Predictions of a model fitted to DFT for possibly hypothetical materials (not first-principles results)

Calculations on Si4Sn2Au6Se9S3 in C2 with ML-r2SCAN meta-GGA yield an effective mass (holes) of 1.17 m_e.
Calculations on Y2In2Se2SO3 in P21/m with ML-r2SCAN meta-GGA yield an effective mass (holes) of 0.89 m_e.
With ML-r2SCAN meta-GGA, we obtain for Tl2CoAsO4 in P21/c an effective mass (holes) of 6.8 m_e.
With an ML model of a calculation of effective masses (r2SCAN on HSE06's structure, without spin-orbit coupling), we obtain for Ba3Li22Hf2O19 in I41/a a direction-averaged hole mass of 4.2 m_e.
Calculations on KNaBaO2 in C2/m with ML-r2SCAN meta-GGA yield an effective mass (holes) of 5.6 m_e.
With ML-r2SCAN meta-GGA, we obtain for Li2Ga2GeSe6 in Fdd2 an effective mass (holes) of 1.25 m_e.
Calculations on Ba2GaTiSe5 in Cmc21 with ML-r2SCAN+rVV10 yield an effective mass (holes) of 7.3 m_e.
With ML-r2SCAN meta-GGA, we obtain for W2Re3O2N8H5 in P1 an effective mass (holes) of 0.86 m_e.
Calculations on yttrium fluoroselenide in P4/nmm with ML-r2SCAN meta-GGA yield an effective mass (holes) of 0.59 m_e.
With ML-r2SCAN+rVV10, we obtain for Cs18Br19 in P2/m an effective mass (holes) of 8.8 m_e.
With ML-r2SCAN+U, we obtain for BeV2O6 in P-4m2 an effective mass (holes) of 3.3 m_e.
With ML-r2SCAN+rVV10, we obtain for tribarium diantimonide in P-3m1 an effective mass (holes) of 0.36 m_e.
Calculations on NaCuSe in P4/nmm with ML-r2SCAN meta-GGA yield an effective mass (holes) of 0.81 m_e.
With ML-r2SCAN meta-GGA, we obtain for Ba2CaGeO6 in P21/c an effective mass (holes) of 3.9 m_e.
Calculations on KTl2ScCl6 in R-3 with ML-r2SCAN+rVV10 yield an effective mass (holes) of 2.84 m_e.
With ML-r2SCAN meta-GGA, we obtain for KLaPdO3 in P-4m2 an effective mass (holes) of 2.86 m_e.